Estimates for ideal, clean interfaces

* Ni3Ge(111)/Cu(100): ML-predicted r2SCAN+rVV10 interface separation energy 3.44 J m-2
* Ca3SiO(100)/SnSe2(0001): ML-predicted r2SCAN+rVV10 interface separation energy 1.29 J m-2
* Ag(100)/TaSi2(10-11): ML-predicted r2SCAN+rVV10 interface separation energy 2.18 J m-2
* MgPd(111)/ZrTe5(010): ML-predicted r2SCAN+rVV10 interface separation energy 1.23 J m-2
* Pm-3m Rb3AuO(110) on Fm-3m Li2Te(110): ML-predicted r2SCAN+rVV10 interface separation energy 0.63 J m-2
* Mo2N(001)/FeAs2(101): ML-predicted r2SCAN+rVV10 (remark: this method failed a lab check: work of separation) interface separation energy 2.68 J m-2
* WS2(0001)/KO(111): ML-predicted r2SCAN+rVV10 interface separation energy 0.3 J m-2
* Sr2ZnN2(001)/Rb2Se3(010): ML-predicted r2SCAN+rVV10 interface separation energy 0.46 J m-2
* Nb2GaC(0001)/PrHg(110): ML-predicted r2SCAN+rVV10 interface separation energy 2.9 J m-2
* TaO2(110)/TaSi2(0001): ML-predicted r2SCAN+rVV10 interface separation energy 2.02 J m-2
* YSi(001)/MgGeN2(010): ML-predicted r2SCAN+rVV10 (remark: this method failed a lab check: work of separation) interface separation energy 1.88 J m-2
* LuNiSb(100)/MgH2(100): ML-predicted r2SCAN+rVV10 interface separation energy 1.34 J m-2
* InBr(110)/PrAlO3(11-20): ML-predicted r2SCAN+rVV10 interface separation energy 0.64 J m-2
* Cd(0001) on YB2(10−11) (aluminium diboride structure): ML-predicted r2SCAN+rVV10 (remark: this method has passed no lab check, and failed one on pairs that react) work of interfacial separation per unit area 1.67 J m-2
* P42/n Nb3Si(100) on Pm-3m YAg(110): ML-predicted r2SCAN+rVV10 interface separation energy 2.79 J m-2
* FeNi3(100)/CoF2(100): ML-predicted r2SCAN+rVV10 (remark: this method failed a lab check: work of separation) interface separation energy 1.09 J m-2